Neural-network predictions

Within ML-r²SCAN+U shifted to the HSE06 gap, Ta3Mn4NbSb4O24 [P21/m] is found to have an onset of direct absorption at 1 per μm of 3.18 eV.
NbBr2 [P-3m1] was studied in ML-r²SCAN+U+rVV10 shifted to the HSE06 gap, where its onset of direct absorption at 1 per μm equals 1.64 eV.
CdInGaTe4 [#82] was studied in ML-r²SCAN+rVV10 shifted to the HSE06 gap, where its onset of direct absorption at 1 per μm equals 1.89 eV.
Within ML-r²SCAN+U shifted to the HSE06 gap, Ti3Er2Bi(PO4)6 [#146] is found to have an onset of direct absorption at 1 per μm of 2.10 eV.
Within ML-r²SCAN+rVV10 shifted to the HSE06 gap, CsAg2PS4 [I-42m] is found to have an onset of direct absorption at 1 per μm of 3.41 eV.
Within ML-r²SCAN shifted to the HSE06 gap, Rb2Sr2UO6 [C2/m] is found to have an onset of direct absorption at 1 per μm of 4.84 eV.
Within ML-r²SCAN+rVV10 shifted to the HSE06 gap, C26H24Cl6Ga2Sb2 [#2] is found to have an onset of direct absorption at 1 per μm of 3.11 eV.
Within ML-r²SCAN shifted to the HSE06 gap, FrBe4As3 [#123] is found to have an onset of direct absorption at 1 per μm of 1.83 eV.
CuAuSc2S4 [P21] was studied in ML-r²SCAN shifted to the HSE06 gap, where its onset of direct absorption at 1 per μm equals 2.36 eV.
YZn3As3 [#40] was studied in ML-r²SCAN shifted to the HSE06 gap, where its onset of direct absorption at 1 per μm equals 1.62 eV.
Within ML-r²SCAN shifted to the HSE06 gap, Cd2Si2Ag4Ge2Se9 [#146] is found to have an onset of direct absorption at 1 per μm of 1.88 eV.
KAgPtF6 [#149] was studied in ML-r²SCAN shifted to the HSE06 gap, where its onset of direct absorption at 1 per μm equals 4.36 eV.
Within ML-r²SCAN+U shifted to the HSE06 gap, Na4LiVCl8 [#65] is found to have an onset of direct absorption at 1 per μm of 3.71 eV.
BaMgTe2 [#141] was studied in ML-r²SCAN shifted to the HSE06 gap+SOC, where its onset of direct absorption at 1 per μm equals 2.25 eV.
AgTiVO5 [C2/c] was studied in ML-r²SCAN shifted to the HSE06 gap, where its onset of direct absorption at 1 per μm equals 2.93 eV.
Within ML-r²SCAN+rVV10 shifted to the HSE06 gap, Te3Pb8SCl8 [#146] is found to have an onset of direct absorption at 1 per μm of 2.38 eV.
TbTaO4 [#141] was studied in ML-r²SCAN shifted to the HSE06 gap, where its onset of direct absorption at 1 per μm equals 6.42 eV.
Within ML-r²SCAN+U shifted to the HSE06 gap, LiBaPuO5 [#15] is found to have an onset of direct absorption at 1 per μm of 3.27 eV.
Tl3SbO3 [C2/m] was studied in ML-r²SCAN shifted to the HSE06 gap, where its onset of direct absorption at 1 per μm equals 1.78 eV.
Within ML-r²SCAN shifted to the HSE06 gap, CdGa4As4Se [#160] is found to have an onset of direct absorption at 1 per μm of 1.16 eV.
Within ML-r²SCAN shifted to the HSE06 gap, SiN [#36] is found to have an onset of direct absorption at 1 per μm of 3.74 eV.
RbAuFe2S4 [C2] was studied in ML-r²SCAN+rVV10 shifted to the HSE06 gap, where its onset of direct absorption at 1 per μm equals 2.31 eV.
YSr2MnH8 [#8] was studied in ML-r²SCAN shifted to the HSE06 gap, where its onset of direct absorption at 1 per μm equals 2.45 eV.
Within ML-r²SCAN shifted to the HSE06 gap, GaGe2NbO8 [#119] is found to have an onset of direct absorption at 1 per μm of 4.88 eV.